Properties predicted by machine learning for known or invented materials (not calculations).

| Compound | Space group | System | Method | Result |
|---|---|---|---|---|
| CrNb₃O₈ | P2₁/c, monoclinic | (011) facet | ML-DFT-r2SCAN | N adsorption energy (r2SCAN) -0.29 eV |
| Ag₂ZnAl₂S₅ | Cm, monoclinic | (010) facet | ML-RPBE | RPBE-calculated hydrogen adsorption energy ΔE_H* 1.02 eV |